Task: estimate the ML-r²SCAN result for La2GaGe (space group P21/m).
Answer: resistivity times mean free path along worst axis 82 ×10⁻¹⁶ Ω m²